Estimated by a model fitted to DFT

Calculations on a Co2Si(101) (Pnma)/SmRh(110) (Pm-3m) stack with surrogate r2SCAN+rVV10 yield a work of separation of 3.51 J/m².
With surrogate r2SCAN+rVV10, we obtain for a LaGa2(10-11) (P6/mmm)/KDyS2(10-14) (R-3m) stack (remark: this method failed a lab check: work of separation) a work of separation of 0.93 J/m².
With surrogate r2SCAN+rVV10, we obtain for a TbHg(111) (Pm-3m)/NaI(100) (Fm-3m) stack (remark: this method failed a lab check: work of separation) a work of separation of 0.52 J/m².
With surrogate r2SCAN+rVV10, we obtain for a HfRu(110) (Pm-3m)/NbIr3(110) (Pm-3m) stack a work of separation of 5.22 J/m².
Calculations on a BaZnO2(01-12) (P3_121)/MgGeAs2(001) (I-42d) stack with surrogate r2SCAN+rVV10 yield a work of separation of 1.32 J/m².
With surrogate r2SCAN+rVV10, we obtain for a PtSi(011) (Pnma)/WB2(0001) (P6_3/mmc) stack a work of separation of 4.01 J/m².
Calculations on an YCu5(0001) (P6/mmm)/CdZnTe2(100) (P-4m2) [zincblende (110)] stack with surrogate r2SCAN+rVV10 (remark: this method failed a lab check: work of separation) yield a work of separation of 1.47 J/m².
With surrogate r2SCAN+rVV10, we obtain for Fm-3m PbSe(111) on P-3m1 BaMg2P2(0001) a work of separation of 0.84 J/m².
With surrogate r2SCAN+rVV10, we obtain for an IrO2(100) (P4_2/mnm)/SrSn(001) (Cmcm) stack a work of separation of 2.46 J/m².
Calculations on a KZnF3(110) (Pm-3m)/CdS(110) (F-43m) stack with surrogate r2SCAN+rVV10 yield a work of separation of 0.87 J/m².
With surrogate r2SCAN+rVV10, we obtain for a Mo3Ge(100) (Pm-3n)/YSi2(001) (I4_1/amd) stack a work of separation of 3.46 J/m².
With surrogate r2SCAN+rVV10, we obtain for Pbcn V2C(111) on P4/mmm NbIr(101) a work of separation of 4.35 J/m².